Rough figures, taken from calculations and perturbed at random.

Going by approximate r2SCAN, the free energy of segregation to grain boundaries for Nb in Ta at 900 K should be 0.15 eV.
Approximate r2SCAN puts the binding energy (positive if they attract) (v_La(0) + v_O(+2) → v_La–v_O(+2)) for a vacancy of La next to a vacancy of O in hexagonal La2O3 (P-3m1) (remark: the host may rearrange around v_La–v_O(+2); a lower state of v_La–v_O(+2) may be missing; the host may rearrange around v_La(0)) at 1.27 eV.
Next is a film of cubic TaN(100) on orthorhombic PtGeSe(010) (remark: this method failed a lab check: a barrier's change between two metals on one substrate), where approximate r2SCAN+rVV10 with HSE06 band edges puts the hole barrier at 0.72 eV.
Checked the approximate HSE06 migration barrier (along [0 0 1]) for migration of the Si_Sn–V_Sn pair in rutile SnO₂ (P4₂/mnm, 4- charge state) and got 1.9 eV.
System: a boron dopant on a beryllium site (B_Be) in bromellite (BeO) (remark: B_Be(-4) can rearrange into a lower defect; B_Be(-4) may not be converged); functional: approximate HSE06; transition level above valence band (-3/-4): 8.7 eV.
We report the approximate r2SCAN (Ansatz, on a learned potential's structure, grain ang: 20, mesh ang: 48, relaxed ang: 12) segregation energy per defect for a Σ3(112) grain boundary in W with N at interstitial site 1 as -1.94 eV.
For a fluorine dopant on an oxygen site adjacent to the hydrogen interstitial (F_O–Hᵢ) in MgO, approximate HSE06 gives the transition level above valence band (+2/0) as 4.25 eV.
When an aluminum dopant on a gallium site adjacent to a sulfur dopant on an oxygen site (Al_Ga–S_O) in β-Ga₂O₃ (C2/m) is treated with approximate HSE06, the binding energy (positive if they attract) (Fermi level at mid-gap) is -0.2 eV.
Entry for a fluorine dopant on an oxygen site adjacent to an oxygen monovacancy (F_O–V_O) in HfZrO₄ (Pc, alloy with ordered site occupancy): approximate HSE06 transition level below conduction band (+3/+2) = 2.1 eV.
The table lists the approximate r2SCAN segregation energy at the deepest site for gold containing dissolved mercury at 650 kelvin as -0.1 eV.
In the case of diffusion of interstitial vanadium in GaSb (1+ charge state, unpaired electrons: 4) (remark: In r2SCAN, at the lowest form, a mostly filled level lies 0.12 eV above the host's conduction edge, so with that method's gap the defect may not hold this charge there), the migration barrier (in all three dimensions) from approximate r2SCAN is 0.6 eV.
Property: shift of the electron barrier; system: the Sn-on-Si defect in atomic layer 3 (site 1, next to 4 Si atoms) of the Si/amorphous Mo₀.₃₃Si₀.₆₇ junction, sample 3; approximate r2SCAN (VASP, relaxed, k points: 4, spin orbit: False) value: -0.2 eV.
We report the approximate r2SCAN vacancy formation energy for migration of the Cr_Pt–V_Pt pair in Pt (remark: In r2SCAN the guest polarises the host, so that the supercell has 14 Bohr magnetons at the lowest form, and 8 at the saddle) as 0.38 eV.
Approximate r2SCAN | Mo3La on amorphous SiO2 (remark: a learned potential made the glass) | unrelaxed work of separation | 2.08 J/m²
Checked the approximate r2SCAN+rVV10 work of separation for 4H-CdBr₂(0001) [4H polytype]/anti-bixbyite Mg₃P₂(110) and got about 0.3 J/m².
